Machine-learning estimates, not calculations

Compound, Theory, Remark, Work of separation [J m-2]
TiAlN2 (110) [rock salt (100)] on top of Mo3Si (110), ML-r²SCAN+rVV10, -, 2.68
TaSe3 (001) on top of hexagonal GaN (10-10), ML-r²SCAN+rVV10, this method failed a lab check: work of separation, 0.59
ScPd3 (100) on top of HfSe3 (001), ML-r²SCAN+rVV10, this method failed a lab check: work of separation, 1.88
R-3m KYS2(0001) on I41/amd YPO4(100), ML-r²SCAN+rVV10, -, 0.26
Fd-3m YRh2(110) on P42/nmc ZrO2(001), ML-r²SCAN+rVV10, this method failed a lab check: work of separation, 2.02
MgCu2 (110) on top of TaC (100), ML-r²SCAN+rVV10, -, 2.44
Zr (0001) on top of Bi2Se3 (0001), ML-r²SCAN+rVV10, this method failed a lab check: work of separation, 2.54
HfB12 (100) on top of FePt (001), ML-r²SCAN+rVV10, -, 5.48
cubic CdS (100) on top of PbSe (100), ML-r²SCAN+rVV10, -, 0.65
hexagonal C (0001) on top of KCl (100), ML-r²SCAN+rVV10, this method failed a lab check: work of separation, 0.26
TiSi (110) on top of VTc (110), ML-r²SCAN+rVV10, -, 4.39
Pm-3m HoTl(111) on Fd-3m PrPt2(111), ML-r²SCAN+rVV10, -, 3.46
YRh2 (111) on top of RbTbS2 (10-14), ML-r²SCAN+rVV10, this method failed a lab check: work of separation, 1.61
ZrIr3 (100) on top of BaMoO3 (100), ML-r²SCAN+rVV10, -, 3.58
LuPd (110) on top of CuS (0001), ML-r²SCAN+rVV10, -, 2.74
Nb4N5 (100) on top of Rb2SnCl6 (111), ML-r²SCAN+rVV10, this method failed a lab check: work of separation, 1.52
t-HfO2 (101) on top of InN (0001)B, ML-r²SCAN+rVV10, -, 2.63
LaGa2 (10-12) on top of InP (110), ML-r²SCAN+rVV10, this method failed a lab check: work of separation, 1.76
Nb2Se3 (10-1) on top of In (001), ML-r²SCAN+rVV10, -, 0.61
Ni (110) on top of Rb2SnCl6 (110), ML-r²SCAN+rVV10, this method failed a lab check: work of separation, 1.31
CuAu (101) on top of HgIn (01-12), ML-r²SCAN+rVV10, -, 1.74
SmRh (111) on top of BaNb7O9 (001), ML-r²SCAN+rVV10, -, 2.42
Im-3 IrP3(110) on Pm-3m KZnF3(110), ML-r²SCAN+rVV10, -, 0.93
Pm-3m ScAl3(110) on I4/mcm Nb5Si3(110), ML-r²SCAN+rVV10, -, 3.24
FeSe2 (001) on top of RbAgO (110), ML-r²SCAN+rVV10, -, 0.47
MgSc2S4 (100) on top of triclinic HfZrO4 (001) [baddeleyite (001)], ML-r²SCAN+rVV10, -, 1.5
W5Si3 (110) on top of Ni2Ge (100), ML-r²SCAN+rVV10, -, 3.84
Cu3Ge (001) on top of TaN (11-20) (P-6m2), ML-r²SCAN+rVV10, -, 2.96
Zr3Te (101) on top of Ta4AlC3 (0001), ML-r²SCAN+rVV10, -, 3.32
ErMg (111) on top of Mo (110), ML-r²SCAN+rVV10, -, 3.2
Mg (10-10) on top of ThIr5 (10-10), ML-r²SCAN+rVV10, -, 3.57
In (101) on top of LiGaO2 (100), ML-r²SCAN+rVV10, this method failed a lab check: a work of adhesion's change between two substrates, 1.25